Estimates for ideal, clean interfaces

ML-predicted r2SCAN+rVV10 predicts that F-43m CuI(110) on Pm-3m BaSnO3(100) has a work of separation per unit area of 0.7 J m⁻².

ML-predicted r2SCAN+rVV10 predicts that cubic CoSi₂(110)/rhombohedral InF₃(011̄2) (remark: this method failed a lab check: work of separation) has a work of separation per unit area of 1 J m⁻².

ML-predicted r2SCAN+rVV10 gives tetragonal YSi₂(001)/trigonal Sm₂O₂Se(011̄1) (remark: this method failed a lab check: work of separation) a work of separation per unit area of 0.9 J m⁻².

ML-predicted r2SCAN+rVV10 gives orthorhombic NiSb₂(010)/W(100) (Pm3̄n) a work of separation per unit area of 3.2 J m⁻².

ML-predicted r2SCAN+rVV10 gives Pmn21 TaIrTe4(001) on P63/mcm Ti5Si3(0001) a work of separation per unit area of 1.7 J m⁻².

ML-predicted r2SCAN+rVV10 predicts that I4/m Ti5Te4(100) on P4/nmm ZrSiSe(001) has a work of separation per unit area of 0.2 J m⁻².

ML-predicted r2SCAN+rVV10 predicts that tetragonal PtS(101)/cubic PbS(110) has a work of separation per unit area of 0.8 J m⁻².

ML-predicted r2SCAN+rVV10 gives SiO₂(001) (P4₁2₁2)/orthorhombic Si₂CN₄(100) a work of separation per unit area of 1.4 J m⁻².

ML-predicted r2SCAN+rVV10 predicts that hexagonal TlInS₂(0001)/cubic CdTe(110) has a work of separation per unit area of 0.3 J m⁻².

ML-predicted r2SCAN+rVV10 predicts that cubic Pd(110)/orthorhombic Si₂N₂O(010) (remark: this method failed a lab check: work of separation) has a work of separation per unit area of 2.1 J m⁻².

ML-predicted r2SCAN+rVV10 gives hexagonal K₃Bi(101̄0)/hexagonal GdInO₃(112̄0) a work of separation per unit area of 0.6 J m⁻².

ML-predicted r2SCAN+rVV10 gives tetragonal SrGa₄(101)/hexagonal MoC(101̄0) a work of separation per unit area of 2.7 J m⁻².

ML-predicted r2SCAN+rVV10 predicts that hexagonal Zr₅Al₃C(101̄0)/W(110) (Im3̄m) has a work of separation per unit area of 4.3 J m⁻².

ML-predicted r2SCAN+rVV10 gives rhombohedral Ba₃P₂O₈(0001)/trigonal MgO₂H₂(0001) a work of separation per unit area of 0.7 J m⁻².

ML-predicted r2SCAN+rVV10 gives R-3c Ni3C(10-14) on P42/mnm SnO2(100) (remark: this method failed a lab check: work of separation) a work of separation per unit area of 1.9 J m⁻².

ML-predicted r2SCAN+rVV10 gives orthorhombic Hf₃AlN(001)/tetragonal MoO₂(100) a work of separation per unit area of 3.1 J m⁻².